## LaPbSbO6 in P312
ML-DFT (r2SCAN) results
F_vib(50 K): 61.1 meV per atom

## KTl6Hg4 in Cmcm
ML-DFT (r2SCAN) results
DOS at EF: 0.383 per eV per atom

## Sn6Ir5Cu in Immm
ML-DFT (r2SCAN) results
mean acoustic wave velocity: 2.32 km s⁻¹

## ScCoRu2C in P4/mmm
ML-DFT (r2SCAN) results
magnetization: 0.062 T

## FeCrBr6 in C2/c
ML-r²SCAN+U+rVV10 results
estimated volumetric deformation potential of the energy gap: 0.81 eV

## Ca2In6RhSi in C2/m
ML-DFT (r2SCAN) results
dielectric loss factor ε″ at 633 nm wavelength: 26.1

## CeNpAsRu2O6 in P1
ML-r²SCAN+rVV10 results
Young modulus: 150 GPa

## RuWO5 in C2/c
ML-DFT (r2SCAN) results
birefringence: 1.220

## Sr3ZrSn2O9 in P-3m1
ML-DFT (r2SCAN) results
F_vib(100 K): 54.1 meV per atom

## Mg2BrCl3 in R-3m, O_Cl center, growth conditions most conducive to defect formation
ML-r²SCAN+rVV10 with HSE06 band edges results
remark: further charges may be stable
formation energy in the -1 charge state with the Fermi level at the valence band maximum: 4.70 eV

## Li3ScCd6As3Br7F2 in Cc
ML-DFT (r2SCAN) results
ΔE(VB1–VB2): 0.033 eV

## CaZr2TeO8 in Cmmm, Li_Ca center, growth conditions most conducive to defect formation
ML-r²SCAN with HSE06 band edges results
remark: further charges may be stable
formation energy in the -1 charge state with the Fermi level at the valence band maximum: 2.50 eV

## Ni2CoAgN in P4/mmm
ML-DFT (r2SCAN) results
ε″ (interband, 0.75 eV): 33.2

## Al2ZrF6 in P-3m1
ML-DFT (r2SCAN) results
m*_DOS,h: 2.57 m_e

## CaAg2VO4 in P-1
ML-r²SCAN+U results
F_vib(200 K): 38.3 meV per atom

## Ni2TiO4 in P4322
ML-hybrid DFT (HSE06) results
birefringence: 0.007